Machine-learning estimates, not calculations

Within ML-HSE06, a complex of a tin atom occupying an aluminum site and yttrium on the aluminum site in α-Al2O3 is found to have a binding energy (positive if they attract) (Fermi level at the conduction band's bottom) of 0.38 eV.
Within ML-HSE06, Si substituting for Hf and the Lu_Hf substitutional defect on neighbouring sites in polar orthorhombic HfO2 is found to have a defect-pair binding energy for Lu_Hf(+1) + Si_Hf(+1) → Lu_Hf–Si_Hf(+2) of 0.42 eV.